ML-HSE06 gives monoclinic Sn2V2O9 (space group P2/m, no. 10) an estimated band gap of 2.92 eV.